Estimates, from a fitted model

The ML-estimated band gap of Na3SeClO4 is close to 4.86 electron volts. The ML-estimated band gap of LuScO3 is close to 5.91 electron volts. The ML-estimated band gap of SrCu2Sn2PbS6 is close to 0.85 electron volts. The ML-estimated band gap of LuTiO3 is close to 1.30 electron volts. The ML-estimated band gap of Cu2ZnSn0.28Ge0.72S4 is close to 2.15 electron volts. The ML-estimated band gap of Mg1.07In1.94O3Se is close to 2.09 electron volts. The ML-estimated band gap of Lu2MgBi2Te7 is close to 0.25 electron volts. The ML-estimated band gap of P2InBiS6 is close to 2.01 electron volts. The ML-estimated band gap of CsIn7Se11 is close to 2.03 electron volts. The ML-estimated band gap of SnBiSbO4 is close to 2.27 electron volts. The ML-estimated band gap of NaIn0.95Sc0.05Te2O6 [#61] is close to 4.15 electron volts. The ML-estimated band gap of K2ZnSn0.1Ge0.9Se4 is close to 2.48 electron volts. The ML-estimated band gap of Rb2Ba2Sc4Te9S2 is close to 0.97 electron volts. The ML-estimated band gap of Tl0.95In0.9Sn0.05Se2 is close to 1.08 electron volts. The ML-estimated band gap of EuFe2Se2O is close to 1.14 electron volts. The ML-estimated band gap of Sr0.96Mg0.04S is close to 3.61 electron volts.